Machine-learning estimates, not calculations

Al(001)/TiSi-terminated Ti5Si3(0001) (Mn5Si3 structure) interface by ML-r2SCAN+rVV10 (remark: this method has passed no lab check, and failed one on pairs that react) => work of separation 2.4 J/m²
P213 PdGa(110) on P63/m Nb3S4(10-10) by ML-r2SCAN+rVV10 => work of separation 1.7 J/m²
tetragonal ZnSnAs2(100) on top of hexagonal CuAlO2(10-10) by ML-r2SCAN+rVV10 => work of separation 0.7 J/m²
B2 YbIn(100) on top of ε-Cu15Si4(110) by ML-r2SCAN+rVV10 => work of separation 2.7 J/m²
tetragonal K2HgO2(001) on top of cubic CaTe(100) by ML-r2SCAN+rVV10 => work of separation 0.2 J/m²
Pm-3m LaZn(100) on I4/m Ti5Se4(110) by ML-r2SCAN+rVV10 => work of separation 1.5 J/m²
tetragonal ZrS(001) on top of antifluorite Na2Te(111) by ML-r2SCAN+rVV10 (remark: this method failed a lab check: work of separation) => work of separation 0.3 J/m²
tetragonal Tb2O2Te(103) on top of cubic BaF2(111) by ML-r2SCAN+rVV10 => work of separation 0.7 J/m²
tetragonal NbP(001) on top of TiAl3-type NbGa3(001) by ML-r2SCAN+rVV10 => work of separation 3.8 J/m²
P-3m1 Ta2C(10-10) on Pm-3m NbRh3(100) by ML-r2SCAN+rVV10 => work of separation 5.7 J/m²
hexagonal YCu5(0001) on top of cubic MgPd(110) by ML-r2SCAN+rVV10 => work of separation 2.8 J/m²
tetragonal MgF2(110) on top of tetragonal AlInAs2(100) [zincblende (110)] by ML-r2SCAN+rVV10 => work of separation 0.4 J/m²
Re(0001)/TiO2-terminated SrTiO3(001) (cubic perovskite structure) interface by ML-r2SCAN+rVV10 (remark: this method failed a lab check: a work of adhesion's change between two substrates) => work of separation 1.7 J/m²
monoclinic TaTe2(20-1) on top of tetragonal CuAl2(211) by ML-r2SCAN+rVV10 => work of separation 0.8 J/m²
tetragonal Ti5Te4(100) on top of orthorhombic Ni2Si(001) by ML-r2SCAN+rVV10 => work of separation 1.6 J/m²
tetragonal InBi(001) on top of cubic LiZn(100) by ML-r2SCAN+rVV10 => work of separation 0.9 J/m²